These calculated values have been blurred a little, so none is exact

AlAs (F-43m), interstitial Cl atom with charge -1, zinc-blende by approximate r2SCAN (remark: r2SCAN's barrier changed by -0.40 eV from the smaller supercell to the larger, so it may not be converged in the cell's size) -> migration barrier (in all three dimensions) 1.05 eV
InGaZnO4 (P2/m), magnesium at a zinc site beside lithium on the zinc site, an ordered alloy by approximate HSE06 -> E(0/-1) − E_VBM 0.07 eV
β-Ga2O3, Be_Ga-C_O pair by approximate HSE06 -> transition level above valence band (+1/-1) 2.92 eV
monoclinic HfO2 (P21/c), strontium on the hafnium site paired with tantalum substituting for hafnium by approximate HSE06 (remark: the host may rearrange around Sr_Hf–Ta_Hf(+1); the host may rearrange around Sr_Hf(0)) -> binding energy of the complex formed via Sr_Hf(0) + Ta_Hf(+1) → Sr_Hf–Ta_Hf(+1) -0.6 eV
alpha-quartz SiO2 (P3221), C on the O sublattice next to Na at an interstitial site by approximate HSE06 -> binding energy in the neutral charge state 3.89 eV
bulk 2H-WS2, C_S-Ta_W pair by approximate HSE06 -> binding energy (attraction positive) for C_S(-1) + Ta_W(-1) → C_S–Ta_W(-2) -0.98 eV
La2O3 (P-3m1), W migration by the interstitial mechanism, hexagonal, charge +2 by approximate HSE06 -> migration enthalpy (within the (0 0 1) plane) 1.85 eV
sapphire (Al2O3), N_O-H_i pair by approximate HSE06 (remark: N_O–H_i(+4) may not be converged; the host may rearrange around N_O–H_i(+4)) -> +4/+2 thermodynamic level (from VBM) 0.95 eV
SiGe, ordered as zinc blende (the real alloy is random), B at a Ge site paired with a Ge vacancy by approximate HSE06 (remark: B_Ge–v_Ge(+1) can rearrange into a lower defect; B_Ge–v_Ge(0) can rearrange into a lower defect; at or just beyond a band edge in HSE06) -> transition level above valence band (+1/0) 0.07 eV
zircon (ZrSiO4), V_O-V_Si pair by approximate HSE06 (remark: v_O–v_Si can rearrange into a lower defect; v_Si can rearrange into a lower defect) -> equilibrium binding energy at the host's own trapped electron's level -0.91 eV
baddeleyite (ZrO2), Ca on Zr's site next to Nb on Zr's site by approximate HSE06 (remark: the host may rearrange around Ca_Zr–Nb_Zr(+1); the host may rearrange around Ca_Zr(0)) -> binding energy of the pair in charge state +1 -0.06 eV
4H-SiC, Si monovacancy with one As atom in place of a host Si atom as its nearest neighbour by approximate HSE06 (remark: As_Si–v_Si(0) can rearrange into a lower defect; As_Si–v_Si can rearrange into a lower defect) -> E_C − ε(0/-1) 1.27 eV
HfZrO4 (Pc), Sr on Hf's site next to Ta on Hf's site, an ordered alloy by approximate HSE06 (remark: the host may rearrange around Sr_Hf–Ta_Hf(+1)) -> +1/-1 thermodynamic level (from VBM) 1.03 eV
silicon, Bi_Si-C_i complex by approximate HSE06 (remark: at or just beyond a band edge in HSE06) -> position of the +2/+1 level above the VBM -0.27 eV
fluorite CaF2, La_Ca substitution next to a Na_Ca substitution by approximate HSE06 -> binding energy at E_F = mid-gap 0.55 eV
wurtzite GaN, Sc_Ga-N_i pair by approximate HSE06 -> binding energy for Sc_Ga(0) + N_i(+1) → Sc_Ga–N_i(+1) 0.12 eV
rhombohedral LaAlO3, Ca on La's site next to a vacancy of O by approximate HSE06 -> binding energy (positive if they attract) (between neutral defects) 3.18 eV
zinc-blende InP (F-43m), indium vacancy beside tin at an indium site by approximate HSE06 (remark: Sn_In–v_In(0) can rearrange into a lower defect; Sn_In–v_In can rearrange into a lower defect; v_In(0) can rearrange into a lower defect; the host may rearrange around v_In(0); v_In can rearrange into a lower defect) -> neutral binding energy 1.03 eV
2H-MoS2 (P63/mmc), C_S-O_S complex by approximate HSE06 (remark: C_S–O_S(0) has its parts in two layers; C_S–O_S(-1) has its parts in two layers) -> ε(0/-1) referenced to the valence band edge 0.96 eV
BN (P63/mmc), Zr(i)(+2), hexagonal, unpaired electrons: 2 by approximate HSE06 -> migration energy (within the (0 0 1) plane) 0.85 eV
alpha-SnO (P4/nmm), F on O's site next to a vacancy of O by approximate HSE06 -> transition level above valence band (+3/+1) 0.09 eV
bixbyite In2O3 (Ia-3), N_O substitution paired with interstitial F by approximate HSE06 (remark: N_O–F_i(0) can rearrange into a lower defect; the host may rearrange around N_O–F_i(0); N_O–F_i can rearrange into a lower defect) -> ε(0/-1) − E_V 2.55 eV
bulk 2H-WSe2, Nb_W substitutional defect in the first coordination shell of the P-on-Se substitution by approximate HSE06 -> binding energy (attraction positive) for Nb_W(-1) + P_Se(0) → Nb_W–P_Se(-1) -0.3 eV
diamond, P on C's site next to S on C's site by approximate HSE06 -> binding energy for P_C(0) + S_C(-1) + e⁻ → P_C–S_C(-2) 2.29 eV